AlGe₂As₃ (P3̄m1) / ML-r2SCAN+rVV10 / Debye temperature 287 K
Cd₆Sn₂O (Fm3̄m) / ML-DFT-r2SCAN / Debye temperature 131 K
TaRhC₃ (Cmcm) / ML-DFT-r2SCAN / Debye temperature 554 K
BaSrTa₂O₇ (Immm) / ML-DFT-r2SCAN / Debye temperature 432 K
Mg3MnInFeSe7 (P21) / ML-DFT-r2SCAN / Debye temperature 212 K
Y4GeCSb (Cmcm) / ML-DFT-r2SCAN / Debye temperature 322 K
Ca₆Zn₄InCu₂Au₃ (P6₃/mmc) / ML-DFT-r2SCAN / Debye temperature 229 K
Ca₂AuSi (P2₁/m) / ML-DFT-r2SCAN / Debye temperature 260 K
C₁₆H₁₆O₁₄Mn (P1̄) / ML-r2SCAN+rVV10 / Debye temperature 400 K
BaThSn3 (I-4m2) / ML-DFT-r2SCAN / Debye temperature 177 K
Ni₂CaO₄ (Fd3̄m) / ML-r2SCAN+U / Debye temperature 359 K
sodium orthostannate (P1̄) / ML-DFT-r2SCAN / Debye temperature 375 K
Cs2CuAuH6 (I4/mmm) / ML-DFT-r2SCAN / Debye temperature 169 K
CaPd₅Ge (P4/mmm) / ML-DFT-r2SCAN / Debye temperature 292 K
Ti20Nb6V4S5 (Cmmm) / ML-DFT-r2SCAN / Debye temperature 426 K
InScN₂ (I4̄2d) / ML-DFT-r2SCAN / Debye temperature 424 K
Ir₃PtAl₄ (P4/mmm) / ML-DFT-r2SCAN / Debye temperature 386 K
TiPt7Ge2 (I4/mmm) / ML-DFT-r2SCAN / Debye temperature 289 K
Zr₆HfNb (I4/mmm) / ML-DFT-r2SCAN / Debye temperature 221 K
AgSbSSe (R3m) / ML-r2SCAN+rVV10 / Debye temperature 150 K
SmNiMg₂ (Cmcm) / ML-DFT-r2SCAN / Debye temperature 281 K
TiAl₆Ge₆ (P6/mmm) / ML-DFT-r2SCAN / Debye temperature 379 K
NbRuSb₂ (P4/nmm) / ML-DFT-r2SCAN / Debye temperature 324 K
TiNi₆Pt (Pmma) / ML-DFT-r2SCAN / Debye temperature 428 K
Ta₂InC (P6₃/mmc) / ML-DFT-r2SCAN / Debye temperature 383 K
Y₃FeIn₃ (C2/m) / ML-DFT-r2SCAN / Debye temperature 257 K
La₄AuZnGa₂ (R3̄m) / ML-DFT-r2SCAN / Debye temperature 192 K
Y₂ZrCu₄Ag₄Au (I4/mmm) / ML-DFT-r2SCAN / Debye temperature 251 K
Hf3O8 (Cmcm) / ML-r2SCAN+U / Debye temperature 406 K
TiRhPtZn (I-4m2) / ML-DFT-r2SCAN / Debye temperature 372 K
YIrB₄ (P6/mmm) / ML-DFT-r2SCAN / Debye temperature 634 K
Ca₂HfS₄ (Pbca) / ML-DFT-r2SCAN / Debye temperature 328 K